Estimates from a network trained on simulations (not calculations)

Calculations on a Fe (110) coating on olivine-type BeAl2O4 (100) with ML-r2SCAN+rVV10 with HSE06 band edges yield a φBn of 4.70 eV.
With ML-r2SCANh, we obtain for BiTiSbO6 (P312, No. 149) a total (electronic + ionic) dielectric constant of 48.9.